Surrogate-model predictions

- Fd-3m LaMg2 (111) deposited on P-3m1 BaMg2Sb2 (0001): surrogate r²SCAN+rVV10 (remark: this method failed a lab check: work of separation) work of separation per unit area 1.19 J m⁻²
- P63/mmc AuSn (0001) deposited on P4/mbm Hf3Si2 (110): surrogate r²SCAN+rVV10 work of separation per unit area 3.62 J m⁻²
- Fm-3m PtIn2 (111) deposited on Fm-3m Ir2P (100): surrogate r²SCAN+rVV10 work of separation per unit area 2.88 J m⁻²
- P63/mmc Tl (10-10) deposited on Fd-3m LaRu2 (100): surrogate r²SCAN+rVV10 work of separation per unit area 1.79 J m⁻²
- P-6m2 WC (10-10) deposited on Pnnm InS (100): surrogate r²SCAN+rVV10 (remark: this method failed a lab check: work of separation) work of separation per unit area 0.68 J m⁻²
- Al(001) on V-ended V3Si(111) (A15 structure): surrogate r²SCAN+rVV10 (remark: this method has passed no lab check, and failed one on pairs that react) interface separation energy 3.59 J m⁻²
- I4/mmm WSi2(110) on R-3m Bi2Te3(0001): surrogate r²SCAN+rVV10 (remark: this method failed a lab check: work of separation) work of separation per unit area 1.48 J m⁻²
- Cmcm YGe3 (010) deposited on Pnnm PtGe2 (110): surrogate r²SCAN+rVV10 work of separation per unit area 2.34 J m⁻²
- P4/mmm MnIr (112) deposited on P63/mmc Be (0001): surrogate r²SCAN+rVV10 work of separation per unit area 3.8 J m⁻²
- Fd-3m ZrMo2 (110) deposited on Pnma YF3 (010): surrogate r²SCAN+rVV10 (remark: this method failed a lab check: work of separation) work of separation per unit area 1.04 J m⁻²
- I4/m Zr5Te4 (110) deposited on Pm-3m PbTiO3 (100): surrogate r²SCAN+rVV10 (remark: this method failed a lab check: work of separation) work of separation per unit area 1.45 J m⁻²
- Pnma Ir3Si4 (100) deposited on I4/mcm Mo2B (101): surrogate r²SCAN+rVV10 work of separation per unit area 4.84 J m⁻²
- Pm-3m RuAl (111) deposited on P63/m Sr3GaN3 (0001): surrogate r²SCAN+rVV10 (remark: this method failed a lab check: work of separation) work of separation per unit area 2.88 J m⁻²
- P-421m AgYTe2 (001) deposited on P3221 SiO2 (10-11): surrogate r²SCAN+rVV10 work of separation per unit area 1.5 J m⁻²
- P21212 Pd7Se4(100) on Cmc21 Bi2GeO5(100): surrogate r²SCAN+rVV10 (remark: this method failed a lab check: work of separation) work of separation per unit area 0.93 J m⁻²
- Fm-3m TaC (100) deposited on P4/nmm AcOCl (001): surrogate r²SCAN+rVV10 (remark: this method failed a lab check: work of separation) work of separation per unit area 0.41 J m⁻²